{"formula": "AgV3Po8", "sg": "P2_1/m", "xc": "ML-G0W0 with spin-orbit coupling", "estimated E_g [eV]": 0.19}